Surrogate-model predictions

{"compound": "MnF₂ (110) [P4₂/mnm]/Li₂ZrF₆ (101̄0) [P3̄1m]", "method": "ML-estimated r²SCAN+rVV10", "work of separation [J/m²]": 0.49}
{"compound": "Pnnm PtGe2(110) on I4/mmm Th2N2Te(103)", "method": "ML-estimated r²SCAN+rVV10", "remark": "this method failed a lab check: work of separation", "work of separation [J/m²]": 1.01}